Estimated by a model fitted to DFT

Formula & Functional & Remark & Work of separation [J/m²] \\
\hline
YPd3(111) [Pm-3m] on a MoO2(10-1) [P2_1/c] substrate & ML-r2SCAN+rVV10 & - & 2.04 \\
LiPb(10-11) [R-3m] on a LaPb3(100) [Pm-3m] substrate & ML-r2SCAN+rVV10 & - & 1.39 \\
Re(0001) [P6_3/mmc] on a ThIr5(0001) [P6/mmm] substrate & ML-r2SCAN+rVV10 & - & 5.93 \\
Fd-3m HfW2(111) on R-3m TlSbTe2(01-12) & ML-r2SCAN+rVV10 & this method failed a lab check: work of separation & 2.95 \\
Hf2S(0001) [P6_3/mmc] on a K3Bi(10-10) [P6_3/mmc] substrate & ML-r2SCAN+rVV10 & this method failed a lab check: work of separation & 0.86 \\
Fd-3m ZrMo2(111) on Cmc21 Si2N2O(110) & ML-r2SCAN+rVV10 & this method failed a lab check: work of separation & 3.15 \\
Ti3AlC2(0001) [P6_3/mmc] on a SrSe(100) [Fm-3m] substrate & ML-r2SCAN+rVV10 & this method failed a lab check: work of separation & 1.26 \\
I41/amd WB(001) on Fm-3m NdTe(100) & ML-r2SCAN+rVV10 & - & 2.03 \\
BaSnO3(110) [Pm-3m] on a Th2N2Te(103) [I4/mmm] substrate & ML-r2SCAN+rVV10 & - & 1.71 \\
Ni(110) [Fm-3m] on a Mo3Al2C(110) [P4_132] substrate & ML-r2SCAN+rVV10 & - & 4.58 \\
MgCl2(0001) [P-3m1] on an AgScO2(0001) [R-3m] substrate & ML-r2SCAN+rVV10 & - & 0.45 \\
TiRe(100) [Pm-3m] on a GaN(10-10) [P6_3mc] substrate & ML-r2SCAN+rVV10 & this method failed a lab check: work of separation & 2.99 \\
Ta(110) [Im-3m] on a PrScO3(001) [Pnma] substrate & ML-r2SCAN+rVV10 & this method failed a lab check: work of separation & 2.45 \\
ZnSnSb2(110) [I-42d] on an YF3(010) [Pnma] substrate & ML-r2SCAN+rVV10 & - & 0.29 \\
SrZrO3(100) [Pm-3m] on a Sr4As2O(001) [I4/mmm] substrate & ML-r2SCAN+rVV10 & - & 1.34 \\
Pb3O4(110) [Pbam] on a NdPO4(010) [P2_1/c] substrate & ML-r2SCAN+rVV10 & - & 0.53 \\
LaMg(110) [Pm-3m] on a Hf3Te2(001) [I4/mmm] substrate & ML-r2SCAN+rVV10 & - & 1.12 \\
I4/m Nb5Se4(110) on Fm-3m KBr(110) & ML-r2SCAN+rVV10 & this method failed a lab check: work of separation & 0.32 \\
BaF2(111) (fluorite type)–Cu(111) interface & ML-r2SCAN+rVV10 & this method failed a lab check: a work of adhesion's change between two substrates & 0.46 \\
Ti(0001) on LaPO4(010) (monazite structure) & ML-r2SCAN+rVV10 & this method failed a lab check: a work of adhesion's change between two substrates & 1.23 \\
NiSi2(110) [Fm-3m] on a LiGa(111) [Fd-3m] substrate & ML-r2SCAN+rVV10 & - & 1.25 \\
P3121 Se(10-10) on Cmc21 Cs2S3(110) & ML-r2SCAN+rVV10 & - & 0.25 \\
PbI2(0001) [P6_3mc] on a BaSnO3(110) [Pm-3m] substrate & ML-r2SCAN+rVV10 & - & 0.38 \\
Cmc21 WP2(010) on Fd-3m LaNi2(100) & ML-r2SCAN+rVV10 & - & 3.21 \\